Properties predicted by machine learning for known or invented materials

Within ML-r2SCAN with HSE06's shift, a-WO3-TiO2 (molar ratio 58:42) (remark: a learned potential made the glass; this method failed a lab check) is found to have a predicted Tauc optical gap of 4.0 eV.

The neutral vanadium vacancy in V₄F₂₀MnN₄Te₂ (space group #15) (V-rich regime) was studied in ML-r2SCAN+rVV10, where its ΔEf equals 8.3 eV.

LaRu₂Al₂B (space group #123) was studied in ML-r²SCAN, where its Drude plasma energy ħΩ_p equals 3.2 eV.

monolayer MoTe2 on In(101) was studied in ML-r2SCAN+rVV10, where its unrelaxed W_sep equals 0.4 J m-2.